Provenance: each value below was estimated by a machine-learned model emulating the named method, and none was calculated or measured. Some random noise has been added.

Next is one Ni atom in an interstitial position placed at the Au-on-SiGe(100) interface (remark: an idealized interface), where surrogate r2SCAN puts the bulk-to-interface transfer energy (dopant energy at the best interface site minus that in the semiconductor) at -1.0 eV.
If surrogate r2SCAN is used for an interface holding an amount of B equivalent to 0.62 ML between Ag(111) and OsO₂(101) (remark: not checked against measurements), the resulting interfacial work of separation (both surfaces relaxed, impurity retained by the one that binds it more strongly) is 0.45 J/m^2.
We consider the Cu interstitial bound to the dopant-decorated vacancy Sn2V in diamond cubic Si (Fd-3m) (remark: all defects neutral), for which the surrogate HSE06 stepwise interstitial binding energy is 2.7 eV.
Modelling Ag(111) on Ni₂B(112) with Cl at a dose of 1.2e15 cm^-2 trapped beneath the film (remark: not checked against measurements) with surrogate r2SCAN, one finds that the relaxed film-substrate work of separation is about 1.5 J/m^2.
Surrogate HSE06 | the Si(N)–Cr(i) pair in wurtzite aluminum nitride (P63mc, #186) | Eb (neutral defects, positive = bound) | about 5.68 eV
The surrogate HSE06 prediction for the E$_{bind}$ for neutral defects (positive means attraction) of the germanium-ruthenium pair (Ge$_\text{Si}$–Ru$_\text{Si}$) in hafnon (HfSiO$_4$) is about 0.6 eV.
With exchange and correlation described by surrogate r2SCAN, the segregation energy (energy change on moving the dopant from inside the semiconductor to its most stable interface site) for the a-Dy₂O₃/SiGe(100) heterointerface hosting the Ta interstitial (remark: an idealized interface; a learned potential made the glass) is -7.4 eV.
Our surrogate HSE06 estimate of the association energy for neutral pair from neutral constituents (positive if bound) for Sn on Si's site next to Sn on Si's site in zinc-blende SiGe (F-43m, an ordered alloy) is 0.3 eV.
Method: surrogate r2SCAN; property: segregation energy per atom (most stable interface position minus a position inside the semiconductor); structure: substitutional N on the Si site at the interface between Nb (bcc) and Si(100) (remark: an idealized interface); value: -2.57 eV.
System: interstitial Au adjacent to interstitial Cl (Au<sub>i</sub>–Cl<sub>i</sub>) in GaP; functional: surrogate HSE06; pair binding energy (neutral pair from neutral constituents, energy cost of separating the pair): about 1.1 eV.
In surrogate HSE06, the complex binding energy for neutral defects (energy cost of separating the pair) associated with a pair made of the Cl interstitial and the Pd interstitial in tungstenite (tungsten disulfide) (P63/mmc, no. 194) is 1.3 eV.
Surrogate HSE06 predicts the interstitial detachment energy (cost of moving the added interstitial far from the cluster, all species neutral) for an extra W atom between lattice sites held at a vacancy whose nearest neighbours include two As in Ge to be 3.05 eV.
According to surrogate HSE06, the defect-pair binding energy (all species neutral, positive for attraction) for the nearest-neighbour pair of the Al-on-W substitution and a single H adatom in 1L-WSe₂ equals 2.16 eV.
The surrogate r2SCAN+rVV10 prediction for the work of separation (relaxed, with the impurity staying on whichever surface gives the lower energy) of an overlayer of Ag(111) on Ta-terminated tungsten carbide-type TaN(10-12) with 0.83 ML of O at the buried interface (remark: this method has passed no lab check, and failed one on pairs that react) is about 0.6 J/m^2.
This section concerns a germanium–gold defect pair (Ge_In–Au_i) in CuAu-I ordered As2GaIn (P-4m2, tetragonal, long-range-ordered alloy), whose E_bind (positive means attraction) for neutral defects in surrogate HSE06 is -0.18 eV.
Going by surrogate HSE06, the pairing energy (neutral pair from neutral constituents, positive if bound) for the (V(O)–Ruᵢ) defect complex in sinoite (Si₂N₂O) should be about 4.2 eV.
The surrogate HSE06 result for the E_bind for neutral pair from neutral constituents (positive if bound) of substitutional As on the P site complexed with the Ni interstitial in GaP is 0.3 eV.
